Machine-learning estimates, not calculations

Compound	Symmetry	System	Method	Remark	Result
zinc-blende BAs	-	substitutional W on the B sublattice beside a Nb atom occupying a B site	estimated HSE06	-	neutral complex dissociation energy 0.49 eV
wurtzite GaN	P63mc	Mn at a site normally held by Ga next to interstitial O	ML-HSE06	-	fixed-charge binding energy for Mn_Ga(+2) + O_i(0) → Mn_Ga–O_i(+2) 0.67 eV
monoclinic ZrO2	-	empty O lattice site next to Sn substituting for Zr	ML-predicted HSE06	shallow levels aren't counted	0/-2 level relative to the VBM 4.61 eV
h-BN	P63/mmc	Al on B's site next to W on B's site	ML-HSE06	-	fixed-charge binding energy for Al_B(0) + W_B(+3) → Al_B–W_B(+3) 0.25 eV
HfO2	Pca21	Ta_Hf substitution paired with interstitial cobalt	surrogate HSE06	-	charge-conserving binding energy for Ta_Hf(+1) + Co_i(+3) → Ta_Hf–Co_i(+4) -0.3 eV
SiC	P63mc	interstitial molybdenum diffusion, 4H, charge +2	ML-predicted r2SCAN	-	long-range migration barrier 3.05 eV
cubic diamond (C)	-	Cl_C-Be_i complex	surrogate HSE06	-	binding energy (positive if they attract) (Fermi level at the conduction band's bottom) 3.46 eV
bixbyite Y2O3	-	complex of a Ga_O substitution and Si in place of one O atom	estimated HSE06	-	fixed-charge binding energy (q = -1) 2.18 eV
CaF2	Fm-3m	single Ca vacancy adjacent to Zn at a site normally held by Ca	ML-predicted HSE06	shallow levels aren't counted	+1/0 level, VBM-referenced 1.19 eV
diamond cubic Si	Fd-3m	W substituting for Si as a nearest neighbour of one As atom in place of a host Si atom	ML-predicted HSE06	-	binding energy (positive if they attract) (As_Si(+1) + W_Si(0) → As_Si–W_Si(+1)) 0.49 eV
ZB GaAs	-	Ni on Ga's site next to a vacancy of As	ML-predicted HSE06	-	complex binding energy, Ni_Ga(-1) + v_As(-1) → Ni_Ga–v_As(-2) 0.28 eV
rhombohedral LaAlO3	R-3c	Cd on the La sublattice immediately neighbouring the C_Al substitutional defect	ML-predicted HSE06	shallow levels aren't counted	transition level above valence band (0/-2) 4.77 eV